Estimated by a model fitted to DFT

{"formula": "Sr2Nb2O7(010) [Cmc21] covered by CsPbBr3(110) [Pm-3m]", "xc": "ML-r2SCAN+rVV10", "work per unit area to separate the interface into two free surfaces [J/m^2]": 0.42}
{"formula": "Rb2O(110) [Fm-3m] covered by Ti5Si4(101) [P41212]", "xc": "ML-r2SCAN+rVV10", "remark": "this method failed a lab check: work of separation", "work per unit area to separate the interface into two free surfaces [J/m^2]": 1.34}
{"formula": "I222 Ag2BaSnSe4(010) on Cmcm InPO4(010)", "xc": "ML-r2SCAN+rVV10", "work per unit area to separate the interface into two free surfaces [J/m^2]": 0.46}
{"formula": "BaO(100) [Fm-3m] covered by VRh3(110) [Pm-3m]", "xc": "ML-r2SCAN+rVV10", "remark": "this method failed a lab check: work of separation", "work per unit area to separate the interface into two free surfaces [J/m^2]": 1.91}
{"formula": "BaTiO3(11-20) [R3m] covered by AgAlS2(101) [I-42d]", "xc": "ML-r2SCAN+rVV10", "work per unit area to separate the interface into two free surfaces [J/m^2]": 1.09}
{"formula": "ScVO4(101) [I41/amd] covered by Nb(110) [Im-3m]", "xc": "ML-r2SCAN+rVV10", "remark": "this method failed a lab check: work of separation", "work per unit area to separate the interface into two free surfaces [J/m^2]": 2.37}
{"formula": "ZrO2(001) (tetragonal zirconia type) with a Fe(110) overlayer", "xc": "ML-r2SCAN+rVV10", "remark": "this method failed a lab check: a work of adhesion's change between two substrates", "reversible work per unit area to separate the interface into two free surfaces [J/m^2]": 1.82}
{"formula": "CuCrO2(1-102) [R-3m] covered by InAs(100) [F-43m]", "xc": "ML-r2SCAN+rVV10", "work per unit area to separate the interface into two free surfaces [J/m^2]": 0.99}
{"formula": "K-terminated cubic perovskite-structured KMgF3(001) with a Ga(010) overlayer", "xc": "ML-r2SCAN+rVV10", "remark": "this method failed a lab check: a work of adhesion's change between two substrates", "reversible work per unit area to separate the interface into two free surfaces [J/m^2]": 0.3}
{"formula": "HfZrO4(001) [P-1] [baddeleyite (001)] covered by TlAlF4(001) [P4/mmm]", "xc": "ML-r2SCAN+rVV10", "work per unit area to separate the interface into two free surfaces [J/m^2]": 0.45}
{"formula": "Im-3m Fe(100) on P21/m ZrTe3(001)", "xc": "ML-r2SCAN+rVV10", "work per unit area to separate the interface into two free surfaces [J/m^2]": 1.9}
{"formula": "ZnO(10-10) [P63mc] covered by TiTe2(0001) [P-3m1]", "xc": "ML-r2SCAN+rVV10", "remark": "this method failed a lab check: work of separation", "work per unit area to separate the interface into two free surfaces [J/m^2]": 0.48}
{"formula": "TaSe3(001) [P21/m] covered by W(110) [Im-3m]", "xc": "ML-r2SCAN+rVV10", "work per unit area to separate the interface into two free surfaces [J/m^2]": 2.36}
{"formula": "Sr4P2O(110) [I4/mmm] covered by Pd7Se4(010) [P21212]", "xc": "ML-r2SCAN+rVV10", "remark": "this method failed a lab check: work of separation", "work per unit area to separate the interface into two free surfaces [J/m^2]": 1.63}
{"formula": "NbP(101) [I41md] covered by Co2AlSi2(0001) [P-3m1]", "xc": "ML-r2SCAN+rVV10", "work per unit area to separate the interface into two free surfaces [J/m^2]": 2.74}
{"formula": "TiN(100) [Fm-3m] covered by W(110) [Im-3m]", "xc": "ML-r2SCAN+rVV10", "work per unit area to separate the interface into two free surfaces [J/m^2]": 2.58}
{"formula": "Pm-3m Ni3Ge(110) on Fm-3m VN(100)", "xc": "ML-r2SCAN+rVV10", "work per unit area to separate the interface into two free surfaces [J/m^2]": 2.98}
{"formula": "CaMoO4(001) [I41/a] covered by HoS(100) [Fm-3m]", "xc": "ML-r2SCAN+rVV10", "remark": "this method failed a lab check: work of separation", "work per unit area to separate the interface into two free surfaces [J/m^2]": 1.41}
{"formula": "cubic perovskite-structured SrVO3(110) with a Ni(111) overlayer", "xc": "ML-r2SCAN+rVV10", "remark": "this method has passed no lab check, and failed one on pairs that react", "reversible work per unit area to separate the interface into two free surfaces [J/m^2]": 1.48}
{"formula": "Pnnm NiSb2(101) on Fm-3m Al(111)", "xc": "ML-r2SCAN+rVV10", "work per unit area to separate the interface into two free surfaces [J/m^2]": 1.34}
{"formula": "P-3m1 Ta2C(0001) on Pnma Pt2Ge3(100)", "xc": "ML-r2SCAN+rVV10", "work per unit area to separate the interface into two free surfaces [J/m^2]": 3.98}
{"formula": "ScGe2(010) [Cmcm] covered by ThTe(111) [Pm-3m]", "xc": "ML-r2SCAN+rVV10", "work per unit area to separate the interface into two free surfaces [J/m^2]": 2.75}
{"formula": "Fm-3m NaI(100) on P63/mmc BN(0001)", "xc": "ML-r2SCAN+rVV10", "work per unit area to separate the interface into two free surfaces [J/m^2]": 0.24}
{"formula": "SrNb2O6(010) [P21/c] covered by Rh2P(110) [Fm-3m]", "xc": "ML-r2SCAN+rVV10", "remark": "this method failed a lab check: work of separation", "work per unit area to separate the interface into two free surfaces [J/m^2]": 1.05}
{"formula": "P63/mmc Ru(0001) on P4/mmm FePt(101)", "xc": "ML-r2SCAN+rVV10", "work per unit area to separate the interface into two free surfaces [J/m^2]": 4.97}
{"formula": "BeSe(100) [F-43m] covered by WB(001) [I41/amd]", "xc": "ML-r2SCAN+rVV10", "remark": "this method failed a lab check: work of separation", "work per unit area to separate the interface into two free surfaces [J/m^2]": 1.26}
{"formula": "Pm-3m ScPd3(100) on P-3m1 Ta2C(0001)", "xc": "ML-r2SCAN+rVV10", "work per unit area to separate the interface into two free surfaces [J/m^2]": 4.92}
{"formula": "BaTiO3(110) [P4mm] covered by Zr5Ge3(10-10) [P63/mcm]", "xc": "ML-r2SCAN+rVV10", "remark": "this method failed a lab check: work of separation", "work per unit area to separate the interface into two free surfaces [J/m^2]": 2.58}
{"formula": "P21/m TaS3(10-2) on Im-3m Nb(100)", "xc": "ML-r2SCAN+rVV10", "work per unit area to separate the interface into two free surfaces [J/m^2]": 3.37}
{"formula": "ZnAs(100) [Pbca] covered by WC(10-11) [P-6m2]", "xc": "ML-r2SCAN+rVV10", "remark": "this method failed a lab check: work of separation", "work per unit area to separate the interface into two free surfaces [J/m^2]": 2.35}
{"formula": "Co(10-11) [P63/mmc] covered by VTc(110) [Pm-3m]", "xc": "ML-r2SCAN+rVV10", "work per unit area to separate the interface into two free surfaces [J/m^2]": 4.91}
{"formula": "Fddd TiGe2(111) on Cmc21 WP2(021)", "xc": "ML-r2SCAN+rVV10", "work per unit area to separate the interface into two free surfaces [J/m^2]": 1.43}